Estimates, from a fitted model

Columns: ML-estimated band gap E_g [eV]; ML-estimated bulk modulus [gigapascals]; ML-estimated linear thermal expansion coefficient [10⁻⁶/K]; ML-estimated formation enthalpy [eV atom⁻¹]
La2MgO5Sr: 5.13 118 12.9 -3.46
Nb0.95Ta0.05O2 (niobium tantalum oxide): 0.56 228 4.5 -2.79
KCuBr4 (potassium copper bromide): 1.59 12.7 33.6 -0.97
Na2ZnSnS4 (sodium zinc tin sulfide): 2.59 30.1 16.1 -0.99
KLaS1.4Se0.6 (R-3m): 3.48 39.6 15.7 -2.15
La3W(BrO2)3 (P6_3/m): 3.59 86 13.0 -3.03
SeF: 3.23 11.2 38.5 -0.97
Cs4Rb3B7O14: 5.62 30.4 23.7 -2.51